Learned estimates of DFT results for possibly hypothetical materials (not simulated directly)

Calculations on SnTa2O6 (P21/m) with ML-r²SCAN yield a formation energy of -2.71 eV per atom.
Calculations on LaPt8Ga2 (C2/m) with ML-r²SCAN yield a formation energy of -0.65 eV per atom.